Estimates, from a fitted model

# ML-estimated zero-frequency dielectric constant; ML-estimated band-gap energy [eV]; ML-estimated volume per atom [Å³]
Cr2 Pb1 S4 is 23.6 0.94 19.16
Gd1 O8 P2 Sm1 is 10.1 7.45 12.22
Ca3LaAs3O12 is 11.7 5.09 13.63
Ba1 S3 Si1 is 10.3 4.06 25.8
Si0.1Ge0.9O2 (#180) is 6.5 5.44 13.43
Cd1 Hg2 Mo1 O6 is 12.6 3.15 14.65
SmGeSbO6 is 12.6 4.55 12.53
Ge1 La1 O6 P1 is 11.4 6.33 12.25